These calculated values have been blurred a little, so none is exact

At the approximate DFT-HSE06 level, the ($\mathrm{In_{Ga}}$ + $\mathrm{Zn_{Ga}}$) complex in β-Ga$_{2}$O$_{3}$ [#12] shows a transition level above valence band (0/-1) of 1.18 eV.
At the approximate DFT-HSE06 level, Al on Ge's site next to N on O's site in α-quartz GeO2 [P3121] shows a transition level above valence band (-1/-2) of 4.42 eV.
At the approximate DFT-HSE06 level, the ($\mathrm{F_{O}}$ + $\mathrm{W_{In}}$) complex in InGaZnO$_{4}$ [#10] (modeled as an ordered alloy) shows a transition level above valence band (+3/+2) of 2.36 eV.
According to approximate DFT-HSE06, the ($\mathrm{Si_{Hf}}$ + $\mathrm{Sr_{Hf}}$) complex in monoclinic HfO$_{2}$ (remark: the host may rearrange around Si_Hf–Sr_Hf(0)) has a transition level above valence band (0/-2) of 1.64 eV.
At the approximate DFT-HSE06 level, the ($\mathrm{C_{Ga}}$ + $\mathrm{In_{Ga}}$) complex in wurtzite GaN shows a transition level above valence band (+2/+1) of 0.54 eV.
At the approximate DFT-HSE06 level, the ($\mathrm{As_{Si}}$ + $\mathrm{P_{C}}$) complex in 4H-SiC (remark: As_Si–P_C(0) can rearrange into a lower defect) shows a binding energy (positive if they attract) (As_Si(+1) + P_C(+1) + 2 e⁻ → As_Si–P_C(0)) of 0.59 eV.
At the approximate DFT-HSE06 level, Si on In's site next to Zn on In's site in zinc-blende InP [F-43m] shows a binding energy (positive if they attract) (Si_In(+1) + Zn_In(-1) → Si_In–Zn_In(0)) of 0.14 eV.
According to approximate DFT-HSE06, Sb on Ge's site next to interstitial H in diamond-cubic Ge [Fd-3m] has a binding energy (positive if they attract) (Fermi level at mid-gap) of 0.24 eV.
At the approximate DFT-HSE06 level, the ($\mathrm{C_{O}}$ + $\mathrm{Ti_{Al}}$) complex in α-Al$_{2}$O$_{3}$ shows a binding energy (positive if they attract) (C_O(+2) + Ti_Al(+1) → C_O–Ti_Al(+3)) of -0.29 eV.
At the approximate DFT-HSE06 level, La on Hf's site next to La on Hf's site in HfZrO4 [Pc] (an ordered alloy) (remark: the host may rearrange around La_Hf–La_Hf(0); La_Hf–La_Hf can rearrange into a lower defect) shows a binding energy (positive if they attract) (between neutral defects) of 0.94 eV.
At the approximate DFT-HSE06 level, the ($\mathrm{Ag_{Zn}}$ + $\mathrm{Sn_{Zn}}$) complex in wurtzite ZnO shows a binding energy (positive if they attract) (Ag_Zn(0) + Sn_Zn(+2) → Ag_Zn–Sn_Zn(+2)) of 0.84 eV.
At the approximate DFT-HSE06 level, F migration by the vacancy mechanism in In2O3 [Ia-3] (bixbyite, on O's site, paired with a vacancy of O, charge +1) (remark: r2SCAN's barrier changed by -0.48 eV from the smaller supercell to the larger, so it may not be converged in the cell's size; The final single points moved r2SCAN's barrier by +0.17 eV, so it depends on the k-points, or on which electronic state a run finds; At the lowest form or the saddle a carrier is only weakly bound, and spreads over much of the supercell) shows a migration barrier (in all three dimensions) of 2.07 eV.
At the approximate DFT-HSE06 level, the ($\mathrm{In_{Sn}}$ + $\mathrm{N_{O}}$) complex in alpha-SnO shows a binding energy (positive if they attract) (In_Sn(-1) + N_O(-1) → In_Sn–N_O(-2)) of -0.39 eV.
According to approximate DFT-HSE06, the ($\mathrm{Ga_{Si}}$ + $\mathrm{Hf_{Si}}$) complex in quartz (SiO$_{2}$) [#154] (remark: Ga_Si–Hf_Si(+1) has rearranged away from the named sites; the host may rearrange around Ga_Si–Hf_Si(+1)) has a binding energy (positive if they attract) (Ga_Si(+1) + Hf_Si(0) → Ga_Si–Hf_Si(+1)) of 0.65 eV.
According to approximate DFT-HSE06, Ga on Mg's site next to Ga on Mg's site in MgO [Fm-3m] has a binding energy (positive if they attract) (Ga_Mg(+1) + Ga_Mg(+1) → Ga_Mg–Ga_Mg(+2)) of -0.49 eV.
At the approximate DFT-r2SCAN level, $\mathrm{Ca_{i}}$ diffusion in BN [#216] (zinc-blende, q=+2) (remark: In r2SCAN a form with the displaced host atom further from the guest, or the host further rearranged, lies up to 0.3 eV below the lowest compact form) shows a migration barrier (in all three dimensions) of 1.87 eV.
According to approximate DFT-HSE06, the ($\mathrm{S_{N}}$ + $\mathrm{Ti_{Al}}$) complex in wurtzite AlN [#186] has a binding energy (positive if they attract) (S_N(+1) + Ti_Al(-1) → S_N–Ti_Al(0)) of 1.28 eV.
According to approximate DFT-HSE06, Cr migration by the interstitial mechanism in ZnSe [F-43m] (zinc-blende, charge +1, unpaired electrons: 5) has a migration barrier (in all three dimensions) of 0.19 eV.
At the approximate DFT-HSE06 level, the ($\mathrm{P_{Se}}$ + $\mathrm{V_{W}}$) complex in 2H-WSe$_{2}$ (remark: P_Se–v_W can rearrange into a lower defect) shows a transition level above valence band (-1/-2) of 0.49 eV.
At the approximate DFT-HSE06 level, the ($\mathrm{As_{Si}}$ + $\mathrm{In_{Si}}$) complex in Si-I shows a binding energy (positive if they attract) (Fermi level at mid-gap) of 1.01 eV.
According to approximate DFT-HSE06, the ($\mathrm{P_{Si}}$ + $\mathrm{V_{Si}}$) complex in zircon-type ZrSiO$_{4}$ (remark: P_Si–v_Si can rearrange into a lower defect) has a transition level above valence band (0/-3) of 2.61 eV.
According to approximate DFT-HSE06, the ($\mathrm{Zr_{Sc}}$ + $\mathrm{H_{i}}$) complex in cubic Sc$_{2}$O$_{3}$ has a transition level below conduction band (0/-2) of 0 eV.
At the approximate DFT-HSE06 level, the ($\mathrm{O_{As}}$ + $\mathrm{Si_{Al}}$) complex in zinc-blende AlAs shows a transition level above valence band (+1/0) of 0.73 eV.
According to approximate DFT-r2SCAN, migration of the $\mathrm{Y_{Ti}}$–$\mathrm{V_{Ti}}$ pair in TiO$_{2}$ [#141] (anatase, q=-5) (remark: The guest and the vacancy have formal charges of one sign, so they may repel, and be kept together only by the definition) has a migration barrier (along [0 1 0]) of 1.92 eV.
According to approximate DFT-HSE06, Mg on Si's site next to interstitial O in β-Si3N4 [P63/m] (remark: Mg_Si–O_i(+1) can rearrange into a lower defect; Mg_Si–O_i can rearrange into a lower defect) has a binding energy (positive if they attract) (Mg_Si(0) + O_i(+1) → Mg_Si–O_i(+1)) of 1.64 eV.